Estimated by a model fitted to DFT

compound, system, functional, binding energy at E_F = the conduction band's bottom [eV]
zinc-blende GaAs, nearest-neighbour configuration of Sc substituting for Ga and Cl occupying one As site, ML-estimated HSE06, 0.54